Estimates for ideal, clean interfaces

estimated r²SCAN+rVV10 run on film of Pnma PtGe(001) on I4/mmm Y₂BiO₂(103) finished: interfacial work of separation = 1.3 J/m^2
estimated r²SCAN+rVV10 run on film of Fd3̄m HfW₂(111) on Pm3̄m SrTiO₃(100) (remark: this method failed a lab check: work of separation) finished: interfacial work of separation = 2.8 J/m^2